Estimates for ideal, clean interfaces

Task: estimate the estimated r²SCAN+rVV10 result for a bcc Na(111)/SiO₂(101) [I4̄2d] stack (remark: this method failed a lab check: work of separation).
Answer: interfacial work of separation 2.43 J m⁻²

Task: estimate the estimated r²SCAN+rVV10 result for a monoclinic TaSe₃(101̄)/hexagonal Zr(101̄0) stack.
Answer: interfacial work of separation 2.45 J m⁻²

Task: estimate the estimated r²SCAN+rVV10 result for a fcc Cu(111)/cubic RbI(110) stack (remark: this method failed a lab check: work of separation).
Answer: interfacial work of separation 0.45 J m⁻²

Task: estimate the estimated r²SCAN+rVV10 result for P63/mcm Zr5Al3C(10-10) on P4/nmm BiOI(001) (remark: this method failed a lab check: work of separation).
Answer: interfacial work of separation 0.61 J m⁻²

Q: What does estimated r²SCAN+rVV10 give for a FeB-type ZrGe(110)/trigonal Sc₂C(011̄1) stack?
A: The interfacial work of separation is 2.22 J m⁻².

Task: estimate the estimated r²SCAN+rVV10 result for a hexagonal Pt₂Si₃(0001)/CrB-type TaB(001) stack.
Answer: interfacial work of separation 3.95 J m⁻²

Q: What does estimated r²SCAN+rVV10 give for a rhombohedral As(0001)/bcc Mo(111) stack?
A: The interfacial work of separation is 2.87 J m⁻².

Task: estimate the estimated r²SCAN+rVV10 result for a cubic CaS(100)/tetragonal Th₂N₂Te(103) stack.
Answer: interfacial work of separation 0.88 J m⁻²

Task: estimate the estimated r²SCAN+rVV10 result for a film of Ce(001) on delafossite-structured PdCoO₂(011̄2) (remark: this method has passed no lab check, and failed one on pairs that react).
Answer: interfacial work of separation 3.73 J m⁻²

Task: estimate the estimated r²SCAN+rVV10 result for a β′-NbRu(111)/β-Mo₂N(100) stack.
Answer: interfacial work of separation 4.19 J m⁻²

Q: What does estimated r²SCAN+rVV10 give for an α-W(110)/β-TeO₃(112̄0) stack (remark: this method failed a lab check: work of separation)?
A: The interfacial work of separation is 6.03 J m⁻².

Task: estimate the estimated r²SCAN+rVV10 result for a trigonal PtSe₂(0001)/monoclinic Cu₂GeS₃(010) stack (remark: this method failed a lab check: work of separation).
Answer: interfacial work of separation 0.27 J m⁻²